Estimated by a model fitted to DFT

| Compound | Space group | System | Theory | Remark | Result |
|---|---|---|---|---|---|
| rhombohedral lithium tantalate | R3c | vacancy-mediated selenium diffusion on the oxygen sublattice, charge state 0 | estimated HSE06 | - | migration barrier 3.64 eV |
| monoclinic hafnium oxide | P2_1/c | (Be_Hf–O_i) defect complex | surrogate HSE06 | - | binding energy (energy cost of separating the pair) for n-type limit, EF = Ec -0.3 eV |
| cubic gallium arsenide | - | (As_Ga–F_i) defect complex | surrogate HSE06 | shallow levels aren't counted | acceptor ionization energy (0/−) 0.99 eV |
| 3C-silicon carbide | F-43m | vacancy-mediated nitrogen diffusion on the carbon sublattice, charge state +3 | ML-predicted HSE06 | - | migration barrier 4.86 eV |
| wurtzite AlN | P63mc | Br on N's site next to Sc on Al's site | ML-predicted HSE06 | - | binding energy (energy cost of separating the pair) for (Br_N-Sc_Al) (q = +2) formed from Br_N (q = +2) + Sc_Al (q = 0) 0.19 eV |
| tungstenite (tungsten disulfide) | P6_3/mmc | (Ti_W–V_W) defect complex | ML-estimated HSE06 | shallow levels aren't counted | acceptor ionization energy (0/−) 0.06 eV |
| Rh | Fm-3m | vanadium migration by the vacancy mechanism, fcc, on Rh's site, paired with a vacancy of Rh | ML-estimated r²SCAN | - | migration barrier 1.64 eV |
| zinc blende gallium phosphide | F-43m | vanadium hopping between interstitial positions, charge state +1 | surrogate r²SCAN | - | migration barrier 1.06 eV |